Estimated by a model fitted to DFT

Within ML-r²SCAN+rVV10, Fm-3m TiC(100) on Fd-3m NdMg2(111) is found to have a work of separation per unit area of 2.22 J/m2.
P63/mcm Zr5Ge3(10-10) on P6/mmm NbAu2(10-11) was studied in ML-r²SCAN+rVV10, where its work of separation per unit area equals 3.76 J/m2.
a bcc W(110)/monoclinic Pd<sub>7</sub>Se<sub>2</sub>(10-1) stack was studied in ML-r²SCAN+rVV10, where its work of separation per unit area equals 4.32 J/m2.
a tetragonal Cu<sub>2</sub>CdGeSe<sub>4</sub>(001)/chalcopyrite MgGeAs<sub>2</sub>(100) stack was studied in ML-r²SCAN+rVV10, where its work of separation per unit area equals 1.1 J/m2.
Within ML-r²SCAN+rVV10, the Li<sub>3</sub>PO<sub>4</sub>(010) (lithiophosphate type)/Ca(111) interface (remark: this method failed a lab check: a work of adhesion's change between two substrates) is found to have an interface separation energy of 0.59 J/m2.
Within ML-r²SCAN+rVV10, an ε-Cu<sub>15</sub>Si<sub>4</sub>(110)/WC-type MoP(0001) stack is found to have a work of separation per unit area of 4.17 J/m2.
Within ML-r²SCAN+rVV10, Cmcm LaRh(111) on Im-3m Na(100) is found to have a work of separation per unit area of 0.76 J/m2.
Within ML-r²SCAN+rVV10, a hcp Os(0001)/cubic BP(110) stack (remark: this method failed a lab check: work of separation) is found to have a work of separation per unit area of 3.18 J/m2.
Within ML-r²SCAN+rVV10, F-43m ZnSe(110) on Fm-3m NiO(100) is found to have a work of separation per unit area of 0.57 J/m2.
Within ML-r²SCAN+rVV10, Pm-3m TbHg(111) on Pm-3m Ti3AlC(111) is found to have a work of separation per unit area of 3.04 J/m2.
Within ML-r²SCAN+rVV10, R-3m Sr2NBr(0001) on F-43m GaP(111)B is found to have a work of separation per unit area of 0.28 J/m2.
the TiN(110) (rock salt type)/Fe(110) interface was studied in ML-r²SCAN+rVV10 (remark: this method has passed no lab check, and failed one on pairs that react), where its interface separation energy equals 3.59 J/m2.
Within ML-r²SCAN+rVV10, P-3m1 PdTe2(0001) on I4/mcm Hf2Ge(211) is found to have a work of separation per unit area of 1.96 J/m2.
Within ML-r²SCAN+rVV10, a tetragonal PbTiO<sub>3</sub>(210)/cubic CoCr<sub>2</sub>O<sub>4</sub>(100) stack is found to have a work of separation per unit area of 2.32 J/m2.
Within ML-r²SCAN+rVV10, P63/mmc Er(10-10) on P4/nmm CaHBr(001) (remark: this method failed a lab check: work of separation) is found to have a work of separation per unit area of 0.41 J/m2.
Within ML-r²SCAN+rVV10, a rhombohedral SnSb<sub>2</sub>Te<sub>4</sub>(0001)/orthorhombic AlTaO<sub>4</sub>(001) stack is found to have a work of separation per unit area of 0.27 J/m2.
Ni(111) on V-ended V3Si(001) (A15 structure) was studied in ML-r²SCAN+rVV10 (remark: this method has passed no lab check, and failed one on pairs that react), where its interface separation energy equals 4.31 J/m2.
a B2 YAg(110)/rhombohedral RbHoO<sub>2</sub>(0001) stack was studied in ML-r²SCAN+rVV10 (remark: this method failed a lab check: work of separation), where its work of separation per unit area equals 0.28 J/m2.
Within ML-r²SCAN+rVV10, P63/mcm Sc5Ge3(0001) on Im-3m Ta(111) is found to have a work of separation per unit area of 3.85 J/m2.
a cubic LaZn(100)/cubic Si(100) stack was studied in ML-r²SCAN+rVV10 (remark: this method failed a lab check: work of separation), where its work of separation per unit area equals 3.73 J/m2.
Within ML-r²SCAN+rVV10, Fm-3m Au(111) on Fm-3m NdN(100) (remark: this method failed a lab check: work of separation) is found to have a work of separation per unit area of 1.68 J/m2.
a TaN(10-11) (P-6m2)/hexagonal Nb<sub>4</sub>AlC<sub>3</sub>(0001) stack was studied in ML-r²SCAN+rVV10, where its work of separation per unit area equals 4.64 J/m2.
a bcc Mo(111)/rhombohedral Sb(0001) stack was studied in ML-r²SCAN+rVV10, where its work of separation per unit area equals 2.78 J/m2.
Within ML-r²SCAN+rVV10, a TiSi<sub>2</sub>(021) (Cmcm)/cubic TiRu(110) stack is found to have a work of separation per unit area of 3.99 J/m2.
a monoclinic NbTe<sub>2</sub>(20-1)/rhombohedral MgPSe<sub>3</sub>(0001) stack was studied in ML-r²SCAN+rVV10 (remark: this method failed a lab check: work of separation), where its work of separation per unit area equals 0.3 J/m2.
P63/mmc Zr2InN(0001) on Fm-3m Co2FeAl(111) was studied in ML-r²SCAN+rVV10, where its work of separation per unit area equals 4.53 J/m2.
Within ML-r²SCAN+rVV10, a Heusler Co<sub>2</sub>MnGe(110)/trigonal Ag<sub>2</sub>F(01-11) stack is found to have a work of separation per unit area of 2.1 J/m2.
Within ML-r²SCAN+rVV10, a mullite-type Bi<sub>2</sub>Al<sub>4</sub>O<sub>9</sub>(100)/rhombohedral SrCN<sub>2</sub>(01-12) stack is found to have a work of separation per unit area of 0.48 J/m2.
an orthorhombic Ru<sub>2</sub>Si(001)/CsCl-type ThTe(110) stack was studied in ML-r²SCAN+rVV10, where its work of separation per unit area equals 3.54 J/m2.
Within ML-r²SCAN+rVV10, a B2 YAg(111)/hexagonal LaGa<sub>2</sub>(0001) stack is found to have a work of separation per unit area of 2.49 J/m2.
a kagome CoSn(0001)/α-ThSiO<sub>4</sub>(110) stack was studied in ML-r²SCAN+rVV10 (remark: this method failed a lab check: work of separation), where its work of separation per unit area equals 0.98 J/m2.
Within ML-r²SCAN+rVV10, a fcc Ag(110)/hexagonal ZnS(10-10) [4H polytype] stack (remark: this method failed a lab check: work of separation) is found to have a work of separation per unit area of 0.94 J/m2.